Estimates for ideal, clean interfaces

* cubic LaCd(111) covered by cubic V3Ge(110): ML-predicted r2SCAN+rVV10 ideal work of separation 2.9 J m⁻²
* cubic zirconium dodecaboride (111) covered by hexagonal tantalum disulfide (0001): ML-predicted r2SCAN+rVV10 ideal work of separation 1.5 J m⁻²
* A15 Nb3Au(110) covered by hexagonal Pd2Ge(10-10): ML-predicted r2SCAN+rVV10 ideal work of separation 4 J m⁻²
* bcc vanadium(100) covered by cubic iron(II,III) oxide (100): ML-predicted r2SCAN+rVV10 ideal work of separation 4.4 J m⁻²